{"formula": "Mg3Zr2Zn3Pd4", "sg": "Amm2", "xc": "ML-r²SCAN", "formation enthalpy [eV atom⁻¹]": -0.53}
{"formula": "TiNb2Si4", "sg": "C2/m", "xc": "ML-r²SCAN+U", "formation enthalpy [eV atom⁻¹]": -0.55}
{"formula": "La2SnSe4", "sg": "R-3m", "xc": "ML-vdW-DF-cx", "formation enthalpy [eV atom⁻¹]": -1.49}
{"formula": "La2AuC2", "sg": "C2/c", "xc": "ML-r²SCAN", "formation enthalpy [eV atom⁻¹]": -0.52}
{"formula": "KAl2GeAs", "sg": "Pnma", "xc": "ML-r²SCANh", "formation enthalpy [eV atom⁻¹]": -0.43}
{"formula": "La2Rh12Sb7", "sg": "R3", "xc": "ML-r²SCAN", "formation enthalpy [eV atom⁻¹]": -0.63}
{"formula": "Ca4GeSb", "sg": "P4/mmm", "xc": "ML-r²SCAN", "formation enthalpy [eV atom⁻¹]": -0.86}
{"formula": "FrNaPtF6", "sg": "P312", "xc": "ML-r²SCAN", "formation enthalpy [eV atom⁻¹]": -2.32}
{"formula": "La3Ca3Cu4", "sg": "Amm2", "xc": "ML-r²SCAN", "formation enthalpy [eV atom⁻¹]": -0.07}
{"formula": "SrTmAlTiO6", "sg": "Pc", "xc": "ML-r²SCAN", "formation enthalpy [eV atom⁻¹]": -3.53}
{"formula": "MgAuP", "sg": "P21/m", "xc": "ML-r²SCAN", "formation enthalpy [eV atom⁻¹]": -0.46}
{"formula": "Zn2Cu2B2I2O5", "sg": "P4mm", "xc": "ML-r²SCAN", "formation enthalpy [eV atom⁻¹]": -1.45}